All results below come from a machine-learned surrogate that estimates what the named method would give; none is a calculation or measurement. Some random noise has been added.

The ML-estimated DFT (r2SCAN) value of the relaxed interfacial work of separation for the Sn(100)/NbO(110) (niobium monoxide structure) stack with F at 2/3 monolayer coverage between the layers (remark: not checked against measurements) is about 0.01 J/m².
[ML-estimated DFT (r2SCAN)] The segregation energy (energy change on moving the dopant from inside the semiconductor to its most stable interface site) for Ru at an interstitial site at the interface between La and Si(110) (remark: an idealized interface) is about -3.0 eV.
At the ML-estimated DFT (r2SCAN) level, the interface segregation energy for Be substituting for Si at the plane of contact between amorphous SiN0.52O1.22 and SiGe(001) (remark: an idealized interface; a learned potential made the glass) is -0.4 eV.
In the case of Al(111) in contact with SnO2(110) (rutile structure) across an interface containing a sheet density of 1.2e15 N atoms per cm² (remark: this method failed a lab check: a work of adhesion's change between two substrates), the work of adhesion (energy per area to part the interface into relaxed surfaces, leaving the impurity where the energy is lower) from ML-estimated r2SCAN+rVV10 is 2.59 J/m².
Property: association energy for neutral defects (isolated defects minus complex); system: a pair made of hydrogen substituting for germanium and vanadium substituting for germanium in zinc-blende SiGe (F4̄3m, long-range-ordered alloy); ML-estimated hybrid DFT (HSE06) value: 2.2 eV.
For a single Bi atom replacing Si placed at the Yb-on-SiGe(110) interface (remark: an idealized interface), ML-estimated DFT (r2SCAN) gives the bulk-to-interface transfer energy (dopant energy at the best interface site minus that in the semiconductor) as -1.9 eV.
If you need the separation energy per unit area (after relaxation, impurity kept on the side that minimizes the energy) for a film of Ag(111) on SrO(001) (rock salt structure) with Cl impurities at 8.3e14 cm⁻² at the interface (remark: not checked against measurements), ML-estimated DFT (r2SCAN) gives about 0.7 J/m².
The value we adopt for the ML-estimated hybrid DFT (HSE06) binding energy (isolated defects minus complex) for neutral pair from neutral constituents of the sodium-tungsten pair (Na_i–W_i) in antiferrodistortive SrTiO3 is 0.9 eV.
